According to ML-r²SCAN, AgGaAl (No. 107) has a N(E_F) of 0.304 per eV per atom.
According to ML-r²SCAN+rVV10, Y2CdTe (No. 63) has a N(E_F) of 0.597 per eV per atom.
According to ML-r²SCAN, Sr2Rh4ZnGe3 (No. 115) has a N(E_F) of 0.392 per eV per atom.
At the ML-r²SCAN level, MnNi5Ge3 (No. 193) shows a N(E_F) of 0.429 per eV per atom.